Neural-network predictions for known or invented materials (not simulated directly).

ML-r2SCAN predicts that the (110) face of Co2Y5Te (I4/mcm) has a work function of 3.05 eV.